# Surrogate-model predictions for real and hypothetical materials

La2OSe2(100) surface [C2/m]
functional: ML-r²SCAN+D4
VBM depth below vacuum: 5.4 eV

P-3m1 Ge2As2Te5(0001) on Cmce P(010)
functional: ML-r²SCAN+rVV10 with HSE06 band edges
VBO (Ge2As2Te5 − P): -0.2 eV

monolayer MoSi2N4 on Ni(111)
functional: ML-r²SCAN+rVV10
unrelaxed W_sep: 0.5 J/m^2

a-Si14.5Zr12.4P7.1Sr1.4O47.8N16.8
functional: ML-r²SCAN+rVV10
remark: a learned potential made the glass
Young's modulus: 103 GPa

SrAg2In5 [Immm]
functional: ML-DFT (PBEsol)
resistivity ρ at 300 K: 18 μΩ·cm

Li3Tb2CrO6 [C2/m]
functional: ML-hybrid DFT (HSE06)
remark: 4f levels left out
predicted VBM–CBM gap: 5.0 eV

Co3Ni13(100) surface [Amm2]
functional: ML-RPBE
energy of adsorption of OH (GGA-RPBE): -0.1 eV

Hf35Ga2W3(11-20) surface [P3m1]
functional: ML-DFT (r2SCAN)
work function: 3.6 eV